Calculated results with some random noise added

zincblende gallium arsenide (F-43m, no. 216), (Si_As–Vac_As) defect complex; approximate DFT-HSE06 (remark: v_As can rearrange into a lower defect); binding energy of the complex for Si_As¹⁻ + Vac_As¹⁻ → (Si_As-Vac_As)²⁻ (positive means attraction) -0.28 eV
diamond cubic silicon, (B_Si–B_Si) defect complex; approximate DFT-HSE06; binding energy of the complex for E_F at the VBM (positive means attraction) -0.31 eV